HfRbSb2 (Cmcm), (130) face
functional: ML-r2SCAN+rVV10
workfunction: 3.61 eV

interface of β-AlGaO3 with β-AlGa0.5In0.5O3, pseudomorphic on β-Al1.5In0.5O3(001)
functional: an ML model of a dielectric-dependent hybrid + SOC
remark: this method failed a lab check
valence-band edge of β-AlGaO3 above that of β-AlIn0.5Ga0.5O3: -0.17 eV